| Compound | Symmetry | Theory | Result |
|---|---|---|---|
| Ra$_{4}$TeO$_{3}$ | C2, No. 5 | ML-r2SCAN+rVV10 and r2SCAN | strongest infrared line wavenumber 205 cm^-1 |
| Na$_{3}$NbOSe$_{3}$(110) slab | Cmc2$_{1}$, No. 36 | ML-DFT-r2SCAN | predicted E$_{gap}$ at the surface 2.40 eV |
| MgSn | Cmcm, No. 63 | ML-DFT-r2SCAN | elastic constant C$_{44}$ 11.3 GPa |
| cubic BaS(100)/rhombohedral RbNdS$_{2}$(10-14) junction | - | ML-r2SCAN+rVV10 | dipole potential step across the interface -0.28 eV |